Calculated results with some random noise added

{"compound": "hexagonal La2O3", "system": "Hf occupying one La site and the Si_La substitutional defect side by side", "method": "approximate HSE06", "remark": "the host may rearrange around Hf_La–Si_La(0); a level of Hf_La(0) may be missing", "binding energy in the neutral charge state [eV]": 0.91}
{"compound": "SrTiO3", "space_group": "I4/mcm", "system": "Co on interstitial sites in charge state +3, tetragonal, unpaired electrons: 2", "method": "approximate r2SCAN", "remark": "If the spin changes on the way, to 4 unpaired electrons, the barrier in HSE06 could be as low as 1.76 eV", "migration barrier (in all three dimensions) [eV]": 1.9}
{"compound": "monoclinic HfO2", "system": "nearest-neighbour pair of Lu on the Hf sublattice and the Sc-on-Hf substitution", "method": "approximate HSE06", "remark": "the host may rearrange around Lu_Hf–Sc_Hf(+2); the host may rearrange around Sc_Hf(+1)", "binding energy for Lu_Hf(+1) + Sc_Hf(+1) → Lu_Hf–Sc_Hf(+2) [eV]": 0.84}
{"compound": "GaN", "system": "interstitial Pd atoms carrying total charge +2, wurtzite, unpaired electrons: 2", "method": "approximate r2SCAN", "remark": "If the spin changes on the way, to 0 unpaired electrons, the barrier in r2SCAN could be as low as 0.41 eV; If the spin changes on the way, to 0 unpaired electrons, the barrier in HSE06 could be as low as 0.44 eV", "migration barrier (within the (0 0 1) plane) [eV]": 0.59}
{"compound": "β-Ga2O3", "system": "substitutional C on the O site with the Zn-on-Ga substitution as its nearest neighbour", "method": "approximate HSE06", "binding energy (Fermi level at mid-gap) [eV]": 2.24}
{"compound": "monoclinic zirconium oxide ZrO2", "space_group": "P21/c", "system": "diffusion of interstitial vanadium, monoclinic, +5 charge state", "method": "approximate DFT-r2SCAN", "migration energy barrier along the [1 0 1] direction [eV]": 2.57}
{"compound": "zircon, ZrSiO4", "system": "H interstitial directly beside one La atom in place of a host Zr atom", "method": "approximate HSE06", "complex binding energy, La_Zr(-1) + H_i(+1) → La_Zr–H_i(0) [eV]": 0.24}
{"compound": "YF3", "space_group": "Pnma", "system": "Ag(i) in charge state 0, orthorhombic, unpaired electrons: 1", "method": "approximate HSE06", "diffusion barrier (along [0 1 0]) [eV]": 0.59}
{"compound": "rhombohedral LaAlO3", "system": "substitutional N on the O site and the La vacancy on neighbouring sites", "method": "approximate HSE06", "remark": "the host may rearrange around N_O–v_La(0)", "binding energy of the neutral pair [eV]": 4.1}
{"compound": "alpha-Al2O3", "space_group": "R-3c", "system": "C_Al substitutional defect in the first coordination shell of Zr on the Al sublattice", "method": "approximate HSE06", "remark": "C_Al–Zr_Al(0) has rearranged away from the named sites", "binding energy for all-neutral constituents [eV]": 2.83}
{"compound": "diamond-cubic Ge", "space_group": "Fd-3m", "system": "complex of B on the Ge sublattice and H at an interstitial site at nearest-neighbour separation", "method": "approximate HSE06", "binding energy (positive if they attract) (between neutral defects) [eV]": 0.77}
{"compound": "HfZrO4", "space_group": "Pc", "system": "W_Hf-V_Zr pair, an ordered alloy", "method": "approximate HSE06", "remark": "a level of W_Hf–v_Zr may be missing", "transition level above valence band (-3/-4) [eV]": 4.3}
{"compound": "zinc-blende AlAs", "space_group": "F-43m", "system": "Si on Al's site next to Si on Al's site", "method": "approximate HSE06", "binding energy (positive if they attract) (Fermi level at the conduction band's bottom) [eV]": 0.46}
{"compound": "bulk 2H-MoS2", "system": "nearest-neighbor pair of Re on the Mo site and O replacing a S atom", "method": "approximate HSE06", "depth of the +1/0 level below the CBM [eV]": 0.77}
{"compound": "rutile TiO2", "system": "interstitial H in the first coordination shell of a single O vacancy", "method": "approximate HSE06", "remark": "sensitive to the host's soft mode; the atom fills the vacancy", "neutral complex dissociation energy [eV]": 0.78}
{"compound": "4H-SiC", "system": "C_Si-Si_C pair", "method": "approximate HSE06", "reaction energy gain for C_Si(0) + Si_C(+1) → C_Si–Si_C(+1) [eV]": 1.93}